Estimated by a model fitted to DFT

Within ML-r2SCAN+rVV10, NiTe2 (0001) with an Y3Ge5 (010) overlayer is found to have a work of separation of 1.06 J/m².

Within ML-r2SCAN+rVV10, NbRh3 (100) with a MoSi2 (001) overlayer is found to have a work of separation of 5 J/m².

P63/mcm Zr5Al3C(10-11) on Fm-3m La(111) was studied in ML-r2SCAN+rVV10, where its work of separation equals 2.53 J/m².

Pnma HfSi(210) on Fm-3m SrTe(100) was studied in ML-r2SCAN+rVV10 (remark: this method failed a lab check: work of separation), where its work of separation equals 0.74 J/m².